These calculated values have been blurred a little, so none is exact

| compound | space group | system | functional | remark | result |
|---|---|---|---|---|---|
| monoclinic HfO2 | P2_1/c, monoclinic | Sn–N defect pair (SnHf–NO) | approximate HSE06 | some electrons of N_O–Sn_Hf(-3) may be the host's own | pairing energy (positive = bound) for (N_O-Sn_Hf)^3- from N_O^- + Sn_Hf^2- -0.67 eV |
| rock-salt MgO | Fm-3m, cubic | interstitial P diffusion, +3 charge state | approximate r2SCAN | - | migration barrier for 3D diffusion 2.1 eV |
| wurtzite GaN | P63mc | Li on Ga's site next to Zn on Ga's site | approximate HSE06 | the host may rearrange around Li_Ga–Zn_Ga(+1); a lower state of Li_Ga–Zn_Ga(+1) may be missing; the host may rearrange around Li_Ga–Zn_Ga(0) | (+/0) level relative to the valence band maximum 0.69 eV |
| wurtzite AlN | P6_3mc, hexagonal | Y–Sc defect pair (YAl–ScAl) | approximate HSE06 | - | pairing energy (positive = bound) for (Sc_Al-Y_Al)^0 from Sc_Al^0 + Y_Al^0 -0.34 eV |